Estimates, from a fitted model

# ML-estimated highest phonon frequency [cm-1]; ML-estimated incompressibility [GPa]
DyRh3Te 234 137
Mg0.3Zn2.7P2 345 73
Ho2GeO5 841 102
CuPb2N5 1513 35.4
NaTe 191 17.5
Si0.91Al0.09O1.972H0.016 1234 73
LiAlH2CO5 3304 44.4
B7YO12 1556 97
CaH2S2 2894 20.8
PtAgGe 220 144
Cs2Si2Ni 605 19.7
KNbGe3O9 988 60
In1.9Ga0.1O3 664 180
Ga1.2Fe0.8O3 (Pna21) 749 195
Tl3SbO3 (R3m, No. 160) 566 24.8
FePdO2 685 180
CaYb2Se4 207 59
Ba2SrTi2H14 1601 39.5
KCdCClO3 1421 49.5
TaZnO3 832 126
CaNi2(NO4)2 1389 68
ZnGeSb0.1P1.9 395 79
Sr2MnIrO6 701 169
CaMn3O4 419 135